- R3m RbIO3(11-20) on P-3m1 CaZn2As2(0001), fit 2: ML-r2SCAN+rVV10 with HSE06 band edges electron barrier from CaZn2As2 into RbIO3 -0.9 eV